ML-r2SCAN predicts that amorphous SiO2/HfO2 with a mixed-oxide dipole layer (75% Sc, 25% Na) (remark: a learned potential made the glass; this method failed a lab check; the HfO2 is largely crystalline) has a threshold shift of -0.622 V.
ML-r2SCAN predicts that a neutral vacancy on the sulfur sublattice (V(S)) in sodium chromium scandium sulfide NaCrSc4S8 (space group Cm, No. 8) (S-rich conditions) has a formation energy of 3.21 eV.
ML-r2SCAN+rVV10 predicts that Zr2Si4O11Br2 (space group P-1, No. 2) has a hole mass of 4.3 m_e.
ML-r2SCAN predicts that the barium manganese oxide BaMn3O6 (space group P2_1/c, No. 14) has a shear modulus of 45.2 GPa.
ML-r2SCAN gives C-doped hcp-Co at 650 K a free energy of segregation to grain boundaries of -0.55 eV.
ML-r2SCAN+rVV10 predicts that monolayer phosphorene contacted by Mo(111) has a unrelaxed work of separation of 5.60 J/m².
ML-r2SCAN+U predicts that Sr3CaNb2Fe2O12 (space group C2/c, No. 15) has a shear modulus of 91 GPa.
an ML model of a learned potential predicts that GeAsSbTeSe glass (atomic ratio Ge:As:Sb:Te:Se = 20:11:7:51:11) has a density of 5.21 g/cm³.
ML-HSE06 predicts that the rubidium oxide Rb2O (space group Fm-3m, No. 225) has a static dielectric constant of 9.5.
ML-r2SCAN predicts that CuSbF7 (space group Imma, No. 74) has an electron effective mass of 11.3 electron masses.
ML-r2SCAN+rVV10 predicts that Ag2HgSnSSe3 (space group Cm, No. 8) (remark: without LO-TO splitting) has a highest zone-center phonon of 312 cm⁻¹.
ML-r2SCAN gives the (401) surface of CaPdSn (space group P213) a work function of 3.64 eV.
ML-r2SCAN predicts that the (010) surface of Ho2NbGeO7 (space group C2/m) (from the bulk band edges) (remark: 4f levels left out) has an ionization energy of 4.00 eV.
ML-r2SCAN+rVV10 predicts that Al18.4Hf15.1Te2.2Pb1.1O63.2 glass (remark: a learned potential made the glass) has a density of 6.53 g/cm³.
ML-r2SCAN gives the iron tin boride Fe3SnB (space group Pm-3m, No. 221) a shear modulus of 65 GPa.
ML-HSE06 with spin–orbit coupling predicts that In0.75Ga0.25As0.5625P0.4375/In0.25Al0.375Ga0.375Sb on GaSb(001) (remark: this method failed a lab check) has an electron barrier from the first layer into the second of 1.01 eV.
ML-r2SCAN predicts that a (001) slab of Ta-Ti compound TaTi (space group P4/mmm, No. 123) has a work function of 3.61 eV.
ML-r2SCAN on a learned potential's paths gives interstitial carbon diffusion in La6CTe5 (space group C2/m, No. 12) (path: the easiest) a migration barrier of 1.08 eV.
ML-r2SCAN gives LaYTa2O8 (space group P-42m) a bulk modulus of 157 GPa.
ML-PBEsol gives a (01-18) slab of copper sulfide Cu4S3 (space group R-3m, No. 166) a work function of 5.48 eV.
ML-r2SCAN with HSE06 band edges gives antisite calcium on the nitrogen sublattice (Ca(N)) in Ca4(CN2)N2 (space group Pnma, No. 62) (growth conditions giving the lowest defect formation energy) (remark: further charges may be stable) a formation energy with Fermi level in mid gap of 3.12 eV.
ML-r2SCAN+rVV10 gives MnNb2Te6 (space group C2/m) a predicted band gap of 0.00 eV.
ML-r2SCAN+rVV10 predicts that MgGaReGeRu (space group P-1, No. 2) has a formation energy of -0.17 eV per atom.
ML-r2SCAN predicts that the amorphous Al2O3–Zn3Hf interface (remark: a learned potential made the glass; this method failed a lab check) has an effective work function of 3.79 eV.
ML-r2SCAN+rVV10 with HSE06 band edges predicts that praseodymium at the cadmium position (Pr(Cd)) in hexagonal CsCdBr3 (growth conditions giving the lowest defect formation energy) (remark: further charges may be stable) has a formation energy with Fermi level in mid gap of 0.28 eV.
ML-HSE06 with spin–orbit coupling predicts that GaSb0.9375As0.0625/In0.4375Al0.5625As0.625P0.375 on InAs(001) (remark: this method failed a lab check) has an electron barrier from the first layer into the second of -0.02 eV.
ML-r2SCAN gives the sodium lutetium chromium oxide NaLuCr2O8 (space group I-4m2, No. 119) an electron effective mass of 1.24 electron masses.
ML-r2SCAN, quasi-harmonic to first order gives Cs2YMnAsPbO8 (space group I-4, No. 82) a mean linear thermal expansion at 300 K by r2SCAN of 10.6 10⁻⁶/K.
ML-r2SCAN predicts that a (212) slab of Nb-Fe-Ni-Ru compound NbFeNiRu (space group Pmmm, No. 47) has a work function of 4.52 eV.
ML-r2SCAN predicts that the cerium aluminum antimonide CeAl2Sb2 (space group P4/nmm, No. 129) has a bulk modulus of 58 GPa.
ML-r2SCAN predicts that GeAsSe glass (atomic ratio Ge:As:Se = 47:24:29) (remark: a learned potential made the glass) has a static dielectric constant of 20.3.
ML-r2SCAN and r2SCAN+rVV10 gives RbGdCdSe3 (space group Cmcm) an electronic permittivity of 5.19.